Estimates for ideal, clean interfaces

Q: What does estimated r2SCAN+rVV10 give for P21/m HfTe3(001) on I4/mmm Bi2O2Se(103) (remark: this method failed a lab check: work of separation)?
A: The ideal work of separation is 0.4 J/m².

Q: What does estimated r2SCAN+rVV10 give for P63/mmc Ti2GaN(0001) on P63/mmc Sm(0001)?
A: The ideal work of separation is 3.11 J/m².

Task: estimate the estimated r2SCAN+rVV10 result for LaMg3 (110) (Fm-3m)/Na3OCl (100) (Pm-3m) (remark: this method failed a lab check: work of separation).
Answer: ideal work of separation 1.34 J/m²

Q: What does estimated r2SCAN+rVV10 give for IrF3 (10-11) (R-3c)/Al2O3 (01-12) (R-3c)?
A: The ideal work of separation is 1.46 J/m².